Estimated by a model fitted to DFT

Crystal; Theory; Remark; Result
Fm-3m HfB12(100) on Pnma Sb2S3(100); ML-predicted r²SCAN+rVV10; this method failed a lab check: work of separation; work per unit area to separate the interface into two free surfaces 1.54 J/m2
hexagonal NbB₂(0001) on a tetragonal YSi₂(001) substrate; ML-predicted r²SCAN+rVV10; -; work per unit area to separate the interface into two free surfaces 4.35 J/m2
tetragonal Y₂BiO₂(001) on an orthorhombic ZrPtGe(001) substrate; ML-predicted r²SCAN+rVV10; -; work per unit area to separate the interface into two free surfaces 2.59 J/m2
Ta(110)–V₂C(110) interface; ML-predicted r²SCAN+rVV10; this method has passed no lab check, and failed one on pairs that react; reversible work per unit area to separate the interface into two free surfaces 4.71 J/m2
cubic MgAu(111) on a hexagonal Sc₅Ge₃(0001) substrate; ML-predicted r²SCAN+rVV10; -; work per unit area to separate the interface into two free surfaces 2.81 J/m2
Cmmm Ta5B6(010) on R-3 Mo3Te4(10-11); ML-predicted r²SCAN+rVV10; -; work per unit area to separate the interface into two free surfaces 1.47 J/m2
B1 NdTe(100) on a cubic PbS(100) substrate; ML-predicted r²SCAN+rVV10; this method failed a lab check: work of separation; work per unit area to separate the interface into two free surfaces 0.73 J/m2
Pm-3m LiTl(111) on P-3m1 CaCd2Sb2(10-11); ML-predicted r²SCAN+rVV10; this method failed a lab check: work of separation; work per unit area to separate the interface into two free surfaces 0.89 J/m2
B1 ThSe(100) on a cubic YB₆(111) substrate; ML-predicted r²SCAN+rVV10; -; work per unit area to separate the interface into two free surfaces 1.52 J/m2
tetragonal TaO₂(110) on a cubic LaSn₃(111) substrate; ML-predicted r²SCAN+rVV10; -; work per unit area to separate the interface into two free surfaces 1.2 J/m2
Cu3Au-type HfIr₃(110) on an orthorhombic La₃TaO₇(001) substrate; ML-predicted r²SCAN+rVV10; this method failed a lab check: work of separation; work per unit area to separate the interface into two free surfaces 2.62 J/m2
Sn(100)–Si-terminated CoSi(111) interface; ML-predicted r²SCAN+rVV10; this method has passed no lab check, and failed one on pairs that react; reversible work per unit area to separate the interface into two free surfaces 2.16 J/m2
Ba(110)–S-terminated Ti₂SC(0001) interface; ML-predicted r²SCAN+rVV10; this method has passed no lab check, and failed one on pairs that react; reversible work per unit area to separate the interface into two free surfaces 2.35 J/m2
anti-ThCr2Si2-type Gd₂BiO₂(001) on an orthorhombic Ir₂Si(100) substrate; ML-predicted r²SCAN+rVV10; -; work per unit area to separate the interface into two free surfaces 3.54 J/m2
D03 Fe₃Si(110) on an antiferroelectric PbZrO₃(001) substrate; ML-predicted r²SCAN+rVV10; this method failed a lab check: work of separation; work per unit area to separate the interface into two free surfaces 1.81 J/m2
cubic MgAu(110) on an orthorhombic perovskite GdGaO₃(100) substrate; ML-predicted r²SCAN+rVV10; this method failed a lab check: work of separation; work per unit area to separate the interface into two free surfaces 1.16 J/m2
cubic SrTiO₃(110) on a 2H delafossite AgAlO₂(10-10) substrate; ML-predicted r²SCAN+rVV10; -; work per unit area to separate the interface into two free surfaces 0.86 J/m2
cubic CsAu(110) on an orthorhombic Zn₂SnO₄(010) [spinel (110)] substrate; ML-predicted r²SCAN+rVV10; -; work per unit area to separate the interface into two free surfaces 1.15 J/m2
CoAl(110)–MgWO₄(−111) interface; ML-predicted r²SCAN+rVV10; this method failed a lab check: a work of adhesion's change between two substrates; reversible work per unit area to separate the interface into two free surfaces 1.14 J/m2
hexagonal LaSeF(10-10) on a hexagonal BeO(10-10) substrate; ML-predicted r²SCAN+rVV10; -; work per unit area to separate the interface into two free surfaces 1.12 J/m2
CuAu-type NbIr(101) on a cubic YPd₃(111) substrate; ML-predicted r²SCAN+rVV10; -; work per unit area to separate the interface into two free surfaces 4.06 J/m2
Pnma ScAlO3(100) on I-42d ZnSnAs2(110); ML-predicted r²SCAN+rVV10; -; work per unit area to separate the interface into two free surfaces 0.61 J/m2
orthorhombic Mo₂C(010) on a hexagonal Nb₂AlC(0001) substrate; ML-predicted r²SCAN+rVV10; -; work per unit area to separate the interface into two free surfaces 5.16 J/m2
P21/c MoO2(10-1) on Fm-3m ZrO2(110); ML-predicted r²SCAN+rVV10; this method failed a lab check: work of separation; work per unit area to separate the interface into two free surfaces 1.16 J/m2
hexagonal close-packed Os(10-11) on a triclinic HfZrO₄(001) [baddeleyite (001)] substrate; ML-predicted r²SCAN+rVV10; this method failed a lab check: work of separation; work per unit area to separate the interface into two free surfaces 2.1 J/m2
CsCl-type YbPd(111) on an ilmenite-type CaSnO₃(01-12) substrate; ML-predicted r²SCAN+rVV10; this method failed a lab check: work of separation; work per unit area to separate the interface into two free surfaces 1.81 J/m2
P4/mmm MnPt(101) on Pnma GdScO3(110); ML-predicted r²SCAN+rVV10; this method failed a lab check: work of separation; work per unit area to separate the interface into two free surfaces 1.49 J/m2
tetragonal NbAs(001) on a rhombohedral RbSmSe₂(10-11) substrate; ML-predicted r²SCAN+rVV10; this method failed a lab check: work of separation; work per unit area to separate the interface into two free surfaces 1.27 J/m2
I4/mmm HfH2(101) on Pm-3m SrTiO3(100); ML-predicted r²SCAN+rVV10; this method failed a lab check: work of separation; work per unit area to separate the interface into two free surfaces 1.66 J/m2
Nb(110)–BeAl₂O₄(101) interface; ML-predicted r²SCAN+rVV10; this method failed a lab check: a work of adhesion's change between two substrates; reversible work per unit area to separate the interface into two free surfaces 2.08 J/m2
P63/mmc Cd(10-10) on F-43m NbRuSb(110); ML-predicted r²SCAN+rVV10; this method failed a lab check: work of separation; work per unit area to separate the interface into two free surfaces 1.91 J/m2
3C-Ag(100) on a hexagonal Cr₂AlC(0001) substrate; ML-predicted r²SCAN+rVV10; -; work per unit area to separate the interface into two free surfaces 3.02 J/m2